Predictions of a model fitted to DFT for real and hypothetical materials (not first-principles results).

crystal, space group, case, method, remark, result
"interface of MgS0.9375Te0.0625 with In0.25Ga0.75As0.625P0.375, coherently strained to (001)-oriented GaAs", -, -, ML-HSE06 + SOC, this method failed a lab check, VBO (MgS0.9375Te0.0625 − In0.25Ga0.75As0.625P0.375) -1.64 eV
antifluorite diberyllium carbide, -, (100) facet, ML-r2SCAN meta-GGA, -, ionisation energy 3.48 eV
Pd3PtV12, Pmmm, (001) facet, an ML model of the study of adsorption in HSE06 (starting from r²SCAN's structures), -, E_ad of S using HSE06 -3.50 eV
AgTlAlLiS4, Cm, -, ML-r2SCAN meta-GGA, -, effective mass of a hole (m*_h) 1.13 m₀
"interface of β-In0.5Ga1.5O3 with β-Al0.75In0.25GaO3, coherently strained to (010)-oriented β-Al0.25In0.25Ga1.5O3", -, -, an ML model of a dielectric-dependent hybrid + SOC, this method failed a lab check, CBO (β-Al0.75In0.25GaO3 − β-In0.5Ga1.5O3) 0.97 eV
InAl2TiO6, R-3, O vacancy, ML-DD-RSH-CAM, further charges may be stable, (+/0) thermodynamic transition level above the valence band edge 2.27 eV
AmKS2, R-3m, -, ML-r²SCAN+rVV10, -, formation energy -1.89 eV atom⁻¹
C6H8N2OS, P21/c, (011) facet, ML-r2SCAN meta-GGA, -, ionisation energy 5.39 eV
MgTaZn6, Fm-3m, -, ML-r2SCAN meta-GGA, -, incompressibility 107 GPa
CaGe2 in contact with GaAs (100), -, -, ML-r2SCAN meta-GGA, -, interfacial energy -0.29 J/m²
BaSrMg2Te4O16, P1, -, ML-r2SCAN meta-GGA, -, incompressibility 83 GPa
ordered BeSn0.5Ge0.5As2, I-4, -, ML-r2SCAN meta-GGA, -, static relative permittivity 12.8
"interface of MgS0.375Se0.625 with In0.25Al0.75As, coherently strained to (001)-oriented InP", -, -, ML-HSE06 + SOC, this method failed a lab check, CBO (In0.25Al0.75As − MgS0.375Se0.625) -0.13 eV
Au5Rh, Amm2, -, ML-r2SCAN meta-GGA, -, shear modulus μ 26.3 GPa
Os (0001) coating on KTaO3 (110), -, -, ML-r²SCAN+rVV10 with HSE06 band edges, -, φ_Bn 0.00 eV
Pd3FeO8, I-42m, -, ML-r2SCAN meta-GGA, -, free-carrier plasma frequency 1.11 eV
Na3GePS7, P-1, "I on the S site (I_S), growth conditions giving the lowest defect formation energy", ML-r²SCAN+rVV10 with HSE06 band edges, further charges may be stable, defect formation energy E^f for a mid-gap Fermi level 1.65 eV
zinc monoselenide, P6222, (20-23) facet, ML-r²SCAN+rVV10, -, γ_surf 0.54 J/m²
amorphous In9Ge9Zn6Se76, -, -, ML-r²SCAN with HSE06's shift, a learned potential made the glass; this method failed a lab check, predicted E_g (Tauc) 1.48 eV
Sn2P6Au, P-62m, -, ML-r2SCAN meta-GGA, -, formation energy 0.01 eV atom⁻¹
"interface of GaAs0.5Sb0.5 with In0.1875Al0.8125P, coherently strained to (001)-oriented InP", -, -, ML-HSE06 + SOC, this method failed a lab check, CBO (In0.1875Al0.8125P − GaAs0.5Sb0.5) -0.09 eV
AlNaK2H2F4, Cmcm, (100) facet, ML-r²SCAN+rVV10, -, γ_surf 0.52 J/m²
InLiSeS, P3m1, -, ML-r2SCAN meta-GGA, -, m_e* 0.231 m₀
gallium orthoniobate, C2/m, (310) facet, ML-r2SCAN meta-GGA, -, ionisation energy 7.08 eV